Source of all values: a machine-learned model estimating the named method's output, not calculations or measurements. Some random noise has been added.

For the interfacial work of separation of a layer of Cr(110) on a substrate of LaScO₃(100) (orthorhombic perovskite type) with 12.0 C atoms per square nanometre sandwiched between them (remark: this method failed a lab check: a work of adhesion's change between two substrates), estimated r2SCAN+rVV10 yields 0.9 J m-2.
With estimated DFT-HSE06, the binding energy Eb for neutral defects (> 0 is attractive) for C on N's site next to Cr on B's site in BN (F-43m) is about 1.7 eV.
Within the estimated DFT-HSE06 approximation, the E_b (neutral pair from neutral constituents, energy cost of separating the pair) for Li at an interstitial site paired with substitutional Mn in germanium takes the value 1.7 eV.
With estimated r2SCAN+rVV10, the impurity-modified work of separation for Bi(0001) in contact with WO₃(1̄01) (monoclinic tungsten trioxide type) across an interface containing 1.33 ML of Cl (remark: this method failed a lab check: a work of adhesion's change between two substrates) is 0.5 J m-2.
Result for the Pt₃Sn(111)/CaF₂(111) (fluorite type) junction incorporating a sheet density of 1.3e15 Cl atoms per cm² (remark: not checked against measurements), estimated DFT-r2SCAN level, relaxed separation work (lower of the values for leaving the impurity on the film or on the substrate): about 0.1 J m-2.
The estimated DFT-HSE06 prediction for the binding energy Eb for neutral defects (positive means attraction) of a S atom occupying a F lattice site complexed with a Pt interstitial in cubic CaF2 is 7.0 eV.
At the estimated DFT-HSE06 level, the complex binding energy for neutral pair from neutral constituents (isolated defects minus complex) for Cl in an interstitial position neighboring vanadium in an interstitial position in BN (F4̄3m, #216) is 4.77 eV.
The sequential binding energy (energy with which the preformed neutral cluster holds one further neutral interstitial) for the defect in diamond cubic Si (Fd-3m, #227) made by adding the Ta interstitial to a vacancy decorated with four Sn on adjacent substitutional sites, according to estimated DFT-HSE06, is about 1.8 eV.
Estimated DFT-r2SCAN puts the work of adhesion (energy per area to part the interface into relaxed surfaces, leaving the impurity where the energy is lower) for the Au(111)/VB(101) (CrB type) junction incorporating F at a dose of 1.3e15 cm^-2 (remark: not checked against measurements) at 0.0 J m-2.
